Estimates for ideal, clean interfaces

| crystal | theory | remark | result |
|---|---|---|---|
| GaP(111)B (F-43m) on LiI(111) (Fm-3m) | surrogate r2SCAN+rVV10 | - | work of interfacial separation 0.59 J/m^2 |
| TlCl(110) (Pm-3m) on Cu3NbS4(110) (P-43m) | surrogate r2SCAN+rVV10 | - | work of interfacial separation 0.67 J/m^2 |
| HfO2(011) (Pbca) on SrZnO2(001) (Pnma) | surrogate r2SCAN+rVV10 | - | work of interfacial separation 2.2 J/m^2 |
| Y5Si3(10-10) (P6_3/mcm) on Zr5Al3C(10-11) (P6_3/mcm) | surrogate r2SCAN+rVV10 | - | work of interfacial separation 2.7 J/m^2 |
| Al(100) (Fm-3m) on PbF2(111) (Fm-3m) | surrogate r2SCAN+rVV10 | this method failed a lab check: work of separation | work of interfacial separation 0.82 J/m^2 |
| TiB(001) (Pnma) on WP2(021) (Cmc2_1) | surrogate r2SCAN+rVV10 | - | work of interfacial separation 3.59 J/m^2 |
| film of CoAl(110) on NaF(001) | surrogate r2SCAN+rVV10 | this method failed a lab check: a work of adhesion's change between two substrates | work of separation (WoS) 0.37 J/m^2 |
| Zr5Si3(0001) (P6_3/mcm) on InP(111)A (F-43m) | surrogate r2SCAN+rVV10 | this method failed a lab check: work of separation | work of interfacial separation 2.83 J/m^2 |
| Sr4As2O(001) (I4/mmm) on CdTe(110) (F-43m) | surrogate r2SCAN+rVV10 | - | work of interfacial separation 0.46 J/m^2 |
| YIr2(111) (Fd-3m) on Gd2BiO2(001) (I4/mmm) | surrogate r2SCAN+rVV10 | - | work of interfacial separation 2.91 J/m^2 |
| P-3m1 ZrS2(0001) on Fdd2 Ba3P4(010) | surrogate r2SCAN+rVV10 | - | work of interfacial separation 0.69 J/m^2 |
| Co2MnSi(211) (Fm-3m) on Rb2PtC2(10-10) (P-3m1) | surrogate r2SCAN+rVV10 | this method failed a lab check: work of separation | work of interfacial separation 0.55 J/m^2 |
| K(110) (Im-3m) on Rh(100) (Fm-3m) | surrogate r2SCAN+rVV10 | - | work of interfacial separation 1.34 J/m^2 |
| Pnma ZrPtGe(001) on Pm-3m HfRu(100) | surrogate r2SCAN+rVV10 | - | work of interfacial separation 4.45 J/m^2 |
| MoB(001) (I4_1/amd) on LuRh2(111) (Fd-3m) | surrogate r2SCAN+rVV10 | - | work of interfacial separation 4.77 J/m^2 |
| Pnma NiGe(011) on P4/mmm CuAu(101) | surrogate r2SCAN+rVV10 | - | work of interfacial separation 2.2 J/m^2 |
| Co2AlSi2(11-20) (P-3m1) on CsHgF3(100) (Pm-3m) | surrogate r2SCAN+rVV10 | this method failed a lab check: work of separation | work of interfacial separation 2.82 J/m^2 |
| TbTe(100) (Fm-3m) on Ti2AlN(0001) (P6_3/mmc) | surrogate r2SCAN+rVV10 | - | work of interfacial separation 2.25 J/m^2 |
| Y2BiO2(103) (I4/mmm) on Li2Te(111) (Fm-3m) | surrogate r2SCAN+rVV10 | this method failed a lab check: work of separation | work of interfacial separation 0.65 J/m^2 |
| Pm-3m Ni3Si(110) on Im-3m Ir3Ge7(110) | surrogate r2SCAN+rVV10 | - | work of interfacial separation 3.66 J/m^2 |
| Nb2AlC(0001) (P6_3/mmc) on SrRuO3(100) (Pnma) | surrogate r2SCAN+rVV10 | - | work of interfacial separation 3.66 J/m^2 |
| CdCl2(0001) (R-3m) on ScAlN2(010) (Pmc2_1) [wurtzite (10-10)] | surrogate r2SCAN+rVV10 | - | work of interfacial separation 0.61 J/m^2 |
| P63/mmc Ru(0001) on Cmcm YGe(001) | surrogate r2SCAN+rVV10 | - | work of interfacial separation 3.06 J/m^2 |
| CoB(210) (Pnma) on SrNbO3(100) (Pnma) | surrogate r2SCAN+rVV10 | - | work of interfacial separation 2.68 J/m^2 |
| LaH2(110) (Fm-3m) on BaAg5(0001) (P6/mmm) | surrogate r2SCAN+rVV10 | - | work of interfacial separation 1.18 J/m^2 |
| TiGe2(001) (Fddd) on InGaAs2(001) (P-4m2) [zincblende (100)] | surrogate r2SCAN+rVV10 | this method failed a lab check: work of separation | work of interfacial separation 1.37 J/m^2 |
| ScPd3(111) (Pm-3m) on TaS2(0001) (P6_3/mmc) | surrogate r2SCAN+rVV10 | - | work of interfacial separation 2.08 J/m^2 |
| Bi(0001) (R-3m) on Na3Sb(10-10) (P6_3/mmc) | surrogate r2SCAN+rVV10 | this method failed a lab check: work of separation | work of interfacial separation 0.33 J/m^2 |
| BaMoO3(100) (Pm-3m) on MgAg(110) (Pm-3m) | surrogate r2SCAN+rVV10 | - | work of interfacial separation 1.43 J/m^2 |
| Pt(100) (Fm-3m) on Rb2TeCl6(100) (Fm-3m) | surrogate r2SCAN+rVV10 | this method failed a lab check: work of separation | work of interfacial separation 0.49 J/m^2 |
| F-43m InAs(110) on P-4m2 CdZnTe2(100) [zincblende (110)] | surrogate r2SCAN+rVV10 | - | work of interfacial separation 1.02 J/m^2 |
| P63/mmc Zr(10-10) on P42/mnm SnO2(110) | surrogate r2SCAN+rVV10 | this method failed a lab check: work of separation | work of interfacial separation 3.61 J/m^2 |